# Estimates from a network trained on simulations for real and hypothetical materials

Ag2HfO3 [P31m, No. 157]; ML-DFT-HSE06; electronic permittivity: 4.78
SrLaNbVO6 [Pc]; ML-r²SCAN+U; bulk modulus: 161 GPa